These calculated values have been blurred a little, so none is exact.

Using approximate HSE, we find that the (0/1+) defect level above the top of the valence band for an Y dopant on a Ti site (Y_Ti) in anatase TiO2 (I41/amd) (remark: the host may rearrange around Y_Ti(+1)) is 0.64 eV.
Question: For a Zn-on-Ga antisite (Zn_Ga) in ZnGaInO4 (P2/m, atomically ordered alloy), what is the (1-/0) defect level above the top of the valence band in approximate r²SCAN? Answer: about -0.21 eV.
Checked the approximate r²SCAN (2-/1-) defect level above the top of the valence band for the complex formed by a Na dopant on a Zn site and a Na dopant on a Zn site (Na_Zn–Na_Zn) in wurtzite ZnO and got -0.22 eV.
If approximate r²SCAN is used for the complex formed by a N dopant on a C site and a Sc dopant on a Si site (N_C–Sc_Si) in 4H-SiC (remark: at or just beyond a band edge in HSE06), the resulting (0/1+) defect level above the top of the valence band is about -0.26 eV.
If approximate HSE is used for a Hf dopant on an Al site (Hf_Al) in corundum (Al2O3), the resulting (0/1+) defect level above the top of the valence band is about 7.14 eV.
According to approximate HSE, the (0/1+) defect level above the top of the valence band for O vacancy in HfZrO4 (Pc, an ordered alloy) equals 3.82 eV.
What does approximate PBE0 give for the (0/1+) defect level above the top of the valence band of the complex formed by a Ba dopant on a Hf site and Cu in an interstitial position (Ba_Hf–Cu_i) in baddeleyite-type HfO2? about 1.47 eV.
What does approximate r²SCAN give for the (2-/1-) defect level above the top of the valence band of Sr on Hf's site next to interstitial Li in monoclinic HfO2 (P21/c) (remark: at or just beyond a band edge in HSE06)? 4.99 eV.
We report the approximate PBE0 (2-/1-) defect level above the top of the valence band for the complex formed by a Sr dopant on a Hf site and a Ta dopant on a Hf site (Sr_Hf–Ta_Hf) in HfO2 (Pca21) as 5.12 eV.
For the (0/1+) defect level above the top of the valence band of the complex formed by a Mg dopant on an Al site and an Y dopant on an Al site (Mg_Al–Y_Al) in corundum (Al2O3), approximate HSE yields 0.66 eV.
With exchange and correlation described by approximate PBE0, the (0/1+) defect level above the top of the valence band for the complex formed by a Cu dopant on a Zn site and an In dopant on a Zn site (Cu_Zn–In_Zn) in wurtzite ZnO (P63mc) is about 2.44 eV.
Result for Sr on Hf's site next to W on Hf's site in monoclinic HfO2 (P21/c), approximate HSE level, (1-/0) defect level above the top of the valence band: 3.24 eV.
Within the approximate HSE approximation, the (0/1+) defect level above the top of the valence band for the complex formed by a Ti dopant on a Hf site and H in an interstitial position (Ti_Hf–H_i) in HfSiO4 (I41/amd) takes the value 3.40 eV.
